Machine-learning estimates, not calculations

Within ML-predicted r2SCAN+rVV10, the δ-NbN(100)/Ta4N5(001) interface is found to have a work of separation of 4.04 J/m².
Within ML-predicted r2SCAN+rVV10, the RbTmO2(0001)/Ca3SiO(110) interface is found to have a work of separation of 0.38 J/m².
Sr(001) on SrO-ended SrTiO3(001) (cubic perovskite structure) was studied in ML-predicted r2SCAN+rVV10 (remark: this method failed a lab check: a work of adhesion's change between two substrates), where its work of separation equals 0.54 J/m².
the TaS2(0001)/Pt2Si(112) interface was studied in ML-predicted r2SCAN+rVV10, where its work of separation equals 1.12 J/m².